Estimated by a model fitted to DFT

Calculations on Pt migration by the interstitial mechanism in BAs (F-43m) (zinc-blende, charge 0) with estimated DFT (r2SCAN) yield a migration barrier of 1.21 eV.
Calculations on F interstitial migration in CdTe (F-43m, cubic) (zinc-blende, charge state -1) with estimated DFT (r2SCAN) yield a migration barrier of 0.91 eV.
Calculations on vacancy-mediated Lu diffusion on the Al sublattice in AlN (P63mc, hexagonal) (wurtzite, charge state -3) with ML-estimated DFT (r2SCAN) yield a migration barrier of 2.81 eV.
Calculations on vacancy-mediated Sn diffusion on the Mg sublattice in MgO (Fm-3m, cubic) (rock-salt, charge state -2) with ML-DFT (r2SCAN) yield a migration barrier of 2.36 eV.
With ML-predicted hybrid DFT (HSE06), we obtain for Ti interstitial migration in BeO (P63mc, hexagonal) (wurtzite, charge state +2) a migration barrier of 1.67 eV.
Calculations on vacancy-mediated I diffusion on the N sublattice in GaN (P63mc, hexagonal) (wurtzite, charge state +3) with surrogate DFT (r2SCAN) yield a migration barrier of 4.05 eV.
With ML-DFT (r2SCAN), we obtain for vacancy-mediated O diffusion on the P sublattice in GaP (F-43m, cubic) (zinc-blende, charge state 0) a migration barrier of 2.75 eV.
Calculations on vacancy-mediated Mo diffusion on the Zn sublattice in ZnTe (F-43m, cubic) (zinc-blende, charge state -1) with estimated DFT (r2SCAN) yield a migration barrier of 1.51 eV.